Estimates from a network trained on simulations for possibly hypothetical materials (not calculations).

Task: estimate the ML-r2SCAN+rVV10 result for PSI(011) in No. 59.
Answer: surface formation energy 0.2 J/m²